{"formula": "PdGa on GaP(001)", "xc": "ML-DFT (r2SCAN)", "interface energy E_int [J/m^2]": 1.14}
{"formula": "BeZn2CdHg2Se6", "sg": "Cc, no. 9", "xc": "ML-r²SCAN+rVV10", "formation energy per atom [eV/atom]": -0.60}
{"formula": "monolayer WSi2N4 on Cu(110)", "xc": "ML-r²SCAN+rVV10 with HSE06 band edges", "remark": "this method failed a lab check", "electron barrier height [eV]": 0.46}
{"formula": "C10H13Br2N(210) slab", "sg": "Fdd2, no. 43", "xc": "an ML model of the study of adsorption in HSE06 (starting from r²SCAN's structures)", "ΔE_S* (HSE06) [eV]": 0.56}
{"formula": "Ni3Rh2(100) slab", "sg": "I4/mmm, no. 139", "xc": "ML-DFT (r2SCAN)", "vacuum work function [eV]": 4.50}
{"formula": "Y6Co2N", "sg": "Pcca, no. 54", "xc": "ML-DFT (r2SCAN)", "predicted band gap [eV]": 0.00}
{"formula": "WSi2N4 monolayer supported on Ti3C2Cl2", "xc": "ML-r²SCAN+rVV10", "work of separation without relaxation [J/m^2]": 0.30}
{"formula": "BeF2(001) slab", "sg": "C2/m, no. 12", "case": "from the bulk band edges", "xc": "ML-hybrid DFT (HSE06)", "IP [eV]": 11.63}
{"formula": "NbAsTe2", "sg": "P-3m1, no. 164", "xc": "ML-DFT (r2SCAN)", "formation energy per atom [eV/atom]": -0.38}
{"formula": "AlxGa1−xAs (x = 0.625)/GaAs1−xSbx (x = 0.4375) heterostructure, pseudomorphic on In0.375Al0.3125Ga0.3125As(001)", "xc": "ML-HSE06 with spin–orbit coupling", "remark": "this method failed a lab check", "conduction band discontinuity ΔEc (positive if higher in the second layer) [eV]": -0.25}
{"formula": "MoIr/Ga2AsP(001) Schottky junction", "xc": "ML-r²SCAN with HSE06 band edges", "remark": "this method failed a lab check", "electron barrier height [eV]": 1.01}
{"formula": "a-SiO2/(Sc,Ta)Ox/a-HfO2 (Sc:Ta = 75:25 in the interlayer)", "xc": "ML-DFT (r2SCAN)", "remark": "a learned potential made the glass; this method failed a lab check; the HfO2 is largely crystalline", "shift in threshold voltage [V]": -0.100}